Estimates for ideal, clean interfaces

1. TiAlN2(001) [rock salt (100)]/AuSn(10-10) junction: estimated r²SCAN+rVV10 work of separation (WoS) 1.5 J/m²
2. BaMoO4(101)/MgF2(101) junction: estimated r²SCAN+rVV10 work of separation (WoS) 0.65 J/m²
3. F-43m AlSb(110) on P3121 B2O3(01-11): estimated r²SCAN+rVV10 work of separation (WoS) 0.21 J/m²
4. P213 ZrOS(110) on Pm-3m SrTiO3(110): estimated r²SCAN+rVV10 work of separation (WoS) 1.48 J/m²
5. NbSe3(10-1)/SrBr2(110) junction: estimated r²SCAN+rVV10 (remark: this method failed a lab check: work of separation) work of separation (WoS) 0.25 J/m²
6. NiSb(10-10)/Co2MnGe(111) junction: estimated r²SCAN+rVV10 work of separation (WoS) 2.94 J/m²
7. Fm-3m Ir2P(111) on Im-3m Fe(100): estimated r²SCAN+rVV10 work of separation (WoS) 3.73 J/m²
8. InSb(110)/Li2Te(110) junction: estimated r²SCAN+rVV10 work of separation (WoS) 0.74 J/m²
9. PtGe(011)/Rb2Te(111) junction: estimated r²SCAN+rVV10 (remark: this method failed a lab check: work of separation) work of separation (WoS) 0.47 J/m²
10. AlB2(10-11)/TbHg(100) junction: estimated r²SCAN+rVV10 work of separation (WoS) 2.85 J/m²
11. Mo5Ge3(100)/trigonal SiO2(01-11) junction: estimated r²SCAN+rVV10 (remark: this method failed a lab check: work of separation) work of separation (WoS) 1.68 J/m²
12. Na(100)/Li2AgSb(100) junction: estimated r²SCAN+rVV10 (remark: this method failed a lab check: work of separation) work of separation (WoS) 0.71 J/m²
13. ZrGeTe4(010)/AlAs(110) junction: estimated r²SCAN+rVV10 work of separation (WoS) 0.35 J/m²
14. Pm-3m TiIr3(110) on Fd-3m SrPd2(111): estimated r²SCAN+rVV10 work of separation (WoS) 2.68 J/m²
15. LuMg(100)/Ba3V2O8(01-15) junction: estimated r²SCAN+rVV10 (remark: this method failed a lab check: work of separation) work of separation (WoS) 1.66 J/m²
16. rutile-type IrO2(100)–Pt3Sn(111) interface: estimated r²SCAN+rVV10 (remark: this method has passed no lab check, and failed one on pairs that react) interfacial cleavage energy 2.35 J/m²
17. P4/mmm CoPt(001) on C2/m Nb2Se(001): estimated r²SCAN+rVV10 work of separation (WoS) 2.57 J/m²
18. Mg(0001)/Li(100) junction: estimated r²SCAN+rVV10 work of separation (WoS) 1.02 J/m²
19. Be(0001)/NiGe(101) junction: estimated r²SCAN+rVV10 work of separation (WoS) 3.13 J/m²
20. P-62m Pd2Si(11-21) on C2/m Pt3Si(110): estimated r²SCAN+rVV10 work of separation (WoS) 3.16 J/m²
21. ScNi2(110)/Ta5B6(010) junction: estimated r²SCAN+rVV10 work of separation (WoS) 5.47 J/m²
22. Sm2O2S(01-11)/ZnO(11-20) junction: estimated r²SCAN+rVV10 work of separation (WoS) 1.29 J/m²
23. Re(0001)/SrHg(110) junction: estimated r²SCAN+rVV10 work of separation (WoS) 2.34 J/m²
24. ErMg(110)/BaWO4(112) junction: estimated r²SCAN+rVV10 (remark: this method failed a lab check: work of separation) work of separation (WoS) 1.39 J/m²